A fitted model's guesses for real and hypothetical materials (not simulated directly)

Calculations on amorphous P85Si15 oxide with ML-r2SCAN (remark: a learned potential made the glass) yield a total dielectric constant (electronic + ionic) of 4.96.
Calculations on a-Al₁₇.₅Si₁₅P₃.₂O₆₄.₃ with ML-r2SCAN (remark: a learned potential made the glass) yield a total dielectric constant (electronic + ionic) of 5.36.
Calculations on a-Si₃₁.₉Al₂.₄O₆₂.₄N₃.₃ with ML-r2SCAN (remark: a learned potential made the glass) yield a total dielectric constant (electronic + ionic) of 4.13.
Calculations on a-Zn₄₀.₄In₇.₇O₅₁.₉ with ML-r2SCAN (remark: a learned potential made the glass) yield a total dielectric constant (electronic + ionic) of 12.9.
Calculations on a-FeSiO (atomic ratio Fe:Si:O = 48:44:8, ρ = 2.454 g/cm³) with ML-r2SCAN (remark: a learned potential made the glass) yield a total dielectric constant (electronic + ionic) of 15.9.
Calculations on a-Hf₁₆.₅Si₈.₁Al₆Y₄.₆O₆₄.₉ with ML-r2SCAN (remark: a learned potential made the glass) yield a total dielectric constant (electronic + ionic) of 13.0.
With ML-r2SCAN, we obtain for a-Ge₁₉.₅Sr₁₀.₃B₈.₄O₆₁.₈ (remark: a learned potential made the glass) a total dielectric constant (electronic + ionic) of 8.4.
With ML-r2SCAN, we obtain for amorphous Zr54Nb46 oxynitride with 35% N (remark: a learned potential made the glass) a total dielectric constant (electronic + ionic) of 29.2.